Estimates from a network trained on simulations for materials that may not exist.

Crystal  Symmetry  Method  Remark  Result
CdZn3S4 (01-11) surface  P3m1  ML-r2SCAN  -  surface energy 0.53 J/m2
amorphous Zn0.7Ti0.3O1.11N0.12 on top of InAs  -  ML-r²SCAN with hybrid band edges  a learned potential made the glass; this method failed a lab check  electron barrier 2.10 eV